These calculated values have been blurred a little, so none is exact.

Within approximate HSE, the migration barrier for 3D diffusion for diffusion of interstitial lanthanum in SnO2 (P4_2/mnm, rutile, charge state +3) (remark: The lowest form's or the saddle's largest moves, in the smaller cell and then in HSE06, add up to over 0.8 Å, so HSE06's value is less sure) comes to about 2.8 eV.
System: Zn migration by the interstitial mechanism in Si3N4 (P63/m, β-phase, charge +2) (remark: The lowest form's or the saddle's largest moves, in the smaller cell and then in HSE06, add up to over 0.8 Å, so HSE06's value is less sure); functional: approximate HSE; [0 0 1] migration barrier: about 0.16 eV.
For a system consisting of migration of the Mg_Ni–V_Ni pair in NiSi (Pnma, orthorhombic) (remark: 2 of the search's elastic bands or relaxations gave no result, which could hide a lower path), the approximate r²SCAN [0 1 0] migration barrier is about 2.88 eV.
We consider diffusion of interstitial boron in ZnTe (F-43m, zinc-blende, charge state -1), for which the approximate HSE migration barrier for 3D diffusion is 1.25 eV.
For a system consisting of diffusion of interstitial argon in Ge (Fd-3m, diamond-cubic, charge state 0), the approximate r²SCAN migration barrier for 3D diffusion is about 0.8 eV.
Within approximate HSE, the migration barrier for 3D diffusion for migration of the Cd_Mg–V_Mg pair in MgO (Fm-3m, rock-salt, charge state -2) comes to 1.9 eV.
The migration barrier for 3D diffusion that approximate r²SCAN assigns to migration of the Re_Ag–V_Ag pair in Ag (Fm-3m, fcc) (remark: The lowest form has the vacancy as far from the guest as the definition allows, so they may repel, and be kept together only by the definition) is about 1.23 eV.
If you need the migration barrier for 3D diffusion for migration of the Au_Mo–V_Mo pair in Mo (Im-3m, bcc), approximate r²SCAN gives 1.6 eV.
Based on approximate HSE, the ΔEm for migration in the (0 0 1) plane for diffusion of interstitial antimony in GaN (P6_3mc, wurtzite, charge state -1) (remark: In r2SCAN a form with the displaced host atom further from the guest, or the host further rearranged, lies up to 0.3 eV below the lowest compact form) is estimated at about 2.4 eV.
This section concerns diffusion of interstitial tantalum in BAs (F-43m, zinc-blende, charge state 0, unpaired electrons: 1), whose migration barrier for 3D diffusion in approximate HSE is 3.1 eV.
